| formula | symmetry | system | method | ionization potential (IP) [eV] |
|---|---|---|---|---|
| Zr<sub>3</sub>N<sub>4</sub> | R-3m | (11-20)-oriented surface, from the bulk band edges | ML-hybrid DFT (HSE06) | 3.87 |